Neural-network predictions (not simulated directly):

Calculations on Cs$_{4}$SrHg$_{3}$F$_{12}$ in Im$\bar{3}$m with ML-r2SCAN + spin-orbit coupling yield an electronic band gap at the r2SCAN+SOC level of 2.06 eV.
With ML-r2SCAN + spin-orbit coupling, we obtain for K$_{2}$CaMgSb$_{2}$ in P$\bar{4}$m2 an electronic band gap at the r2SCAN+SOC level of 1.64 eV.
With ML-r2SCAN + spin-orbit coupling, we obtain for BaSrCaWO$_{6}$ in P$\bar{1}$ an electronic band gap at the r2SCAN+SOC level of 3.45 eV.
Calculations on CsInI4 in P21/c with ML-r2SCAN + spin-orbit coupling yield an electronic band gap at the r2SCAN+SOC level of 2.50 eV.